Estimates, from a fitted model

ML-estimated bulk modulus K [GPa]
Ta₄GaO₈, 200
Cs₃As₂Cl₉, 13
R3̄m Bi₂Te₀.₇S₁.₀₅Se₁.₁₉, 42
Nd4SiSn4O16, 190
NaLa(CO3)2, 72
LaAgSb4O12, 140
Mg₃Sb₁.₉₆Te₀.₀₄, 39
Pnma Cr3N, 220
Co₀.₀₄₆₅Ni₀.₈₈₃₅S, 110
TaVMo, 230
Ca₁₀(AsO₄)₆(OH)₂, 80
K₂Tl₂In₁₀O₁₇, 120
Pm-3m NdSn0.9Bi2.1, 54
BrCo, 23
Ge₃NiO, 90
Ir₂C₀.₇B₀.₃, 330
CuCo3Mg2O8, 170
ZrTaTiNb, 120
As₀.₉N₀.₁, 39
RhGe₂, 150
GaPt₈, 270
Co2S3O8, 38
Sm₁.₉₁Bi₀.₀₉Ir₂O₇, 200
Fd3̄m Zr₂Bi₂S₇, 48
In₂Sn, 42
Na3PO4, 55
Eu₃Bi₂, 36
Cs3Zr2Cl11, 12
S₀.₃₁O₀.₆₉, 7.4
FeCoSO4F, 75
Sr₂MgTi₂O₇, 150
CrO, 150